Rough figures, taken from calculations and perturbed at random

1. rhombohedral LaAlO3, mobile interstitial Sn, q = +4: approximate HSE06 (remark: In r2SCAN a form with the displaced host atom further from the guest, or the host further rearranged, lies up to 0.5 eV below the lowest compact form) activation energy for migration (in all three dimensions) 2.92 eV